Estimated by a model fitted to DFT

Crystal; Symmetry; System; Theory; Remark; Result
h-boron nitride; -; nearest-neighbor Si_B–Ti_B pair; surrogate DFT-HSE06; shallow levels aren't counted; E(0/-1) - E_VBM 3.94 eV
IGZO; P2/m; nearest-neighbor B_In–Sb_Zn pair, an ordered alloy; ML-predicted DFT-HSE06; shallow levels aren't counted; E(+3/+2) - E_VBM 2.03 eV
β-gallium oxide; C2/m; nearest-neighbor Al_Ga–N_O pair; ML-predicted DFT-HSE06; shallow levels aren't counted; E(+4/+3) - E_VBM 0.83 eV
α-Al2O3; R-3c; interstitial F next to interstitial O; estimated DFT-HSE06; shallow levels aren't counted; E(-1/-3) - E_VBM 4.52 eV
cubic Y2O3; Ia-3; P on Y's site next to P on Y's site; estimated DFT-HSE06; shallow levels aren't counted; E(0/-2) - E_VBM 4.61 eV
wurtzite AlN; P63mc; Mn on Al's site next to interstitial N; ML-DFT-HSE06; shallow levels aren't counted; E(0/-1) - E_VBM 2.77 eV
4H-SiC; P63mc; Cl on C's site next to interstitial N; ML-DFT-HSE06; shallow levels aren't counted; E(-1/-2) - E_VBM 3.13 eV
diamond cubic Si; Fd-3m; C on Si's site next to interstitial Si; surrogate DFT-HSE06; shallow levels aren't counted; E(0/-1) - E_VBM 1.02 eV
α-quartz SiO2; P3221; interstitial F next to interstitial K; ML-DFT-HSE06; shallow levels aren't counted; E(+1/0) - E_VBM 0.93 eV
baddeleyite-type hafnium oxide; -; nearest-neighbor N_O–Vac_O pair; ML-predicted DFT-HSE06; shallow levels aren't counted; E(+7/+6) - E_VBM 0.21 eV
zinc-blende ZnS; F-43m; nearest-neighbor N_S–N_i pair; ML-DFT-HSE06; shallow levels aren't counted; E(0/-1) - E_VBM 2.09 eV
zinc-blende GaAs; F-43m; Se on As's site next to interstitial Li; ML-predicted DFT-HSE06; shallow levels aren't counted; E(+2/0) - E_VBM 1.2 eV
B4 zinc oxide; -; nearest-neighbor Al_Zn–Ti_Zn pair; ML-predicted DFT-HSE06; shallow levels aren't counted; E(+3/+2) - E_VBM 1.89 eV
3C-gallium phosphide; -; nearest-neighbor Vac_Ga–K_i pair; ML-predicted DFT-HSE06; shallow levels aren't counted; E(-1/-2) - E_VBM 0.56 eV
romarchite (tin monoxide); -; nearest-neighbor Y_Sn–Cr_i pair; estimated DFT-HSE06; shallow levels aren't counted; E(+2/+1) - E_VBM 0.3 eV
2H-tungsten disulfide; P63/mmc; nearest-neighbor O_S–P_W pair; ML-predicted DFT-HSE06; shallow levels aren't counted; E(0/-1) - E_VBM 0.16 eV
cubic Sc2O3; Ia-3; Al on Sc's site next to C on O's site; ML-DFT-HSE06; shallow levels aren't counted; E(-1/-2) - E_VBM 3.63 eV
HZO; Pc; nearest-neighbor Na_Zr–W_Hf pair, an ordered alloy; estimated DFT-HSE06; shallow levels aren't counted; E(-1/-2) - E_VBM 3.64 eV
2H-molybdenum disulfide; -; nearest-neighbor S_Mo–Vac_Mo pair; ML-DFT-HSE06; shallow levels aren't counted; E(-1/-2) - E_VBM 0.86 eV
alpha-calcium fluoride; -; nearest-neighbor N_F–Li_i pair; estimated DFT-HSE06; shallow levels aren't counted; E(+4/+3) - E_VBM 1.54 eV
hafnon (hafnium silicate); -; nearest-neighbor Mg_Hf–Ta_Hf pair; ML-DFT-HSE06; shallow levels aren't counted; E(0/-1) - E_VBM 0.75 eV
zinc-blende InP; F-43m; Ti on In's site next to a vacancy of P; ML-predicted DFT-HSE06; shallow levels aren't counted; E(+1/0) - E_VBM 0.93 eV
rutile GeO2; P42/mnm; F on O's site next to interstitial N; surrogate DFT-HSE06; shallow levels aren't counted; E(+1/0) - E_VBM 1.83 eV
zinc-blende SiGe; F-43m; nearest-neighbor Vac_Ge–Fe_i pair, an ordered alloy; ML-DFT-HSE06; shallow levels aren't counted; E(-1/-2) - E_VBM 0.7 eV